hexagonal C1 Sb1 Sc2 (P63/mmc, no. 194) was studied in ML-r2SCAN meta-GGA, where its plasma frequency equals 4.46 eV.
orthorhombic Fe1 Gd1 Ni4 (Cmmm, no. 65) was studied in ML-r2SCAN meta-GGA, where its plasma frequency equals 3.98 eV.
Within ML-r2SCAN meta-GGA, Ir3HfZr8 (P3m1) is found to have a plasma frequency of 2.16 eV.
Within ML-r2SCAN meta-GGA, tetragonal Fe1 Mn1 Nb1 Tm2 V1 (P4/mmm, no. 123) is found to have a plasma frequency of 3.03 eV.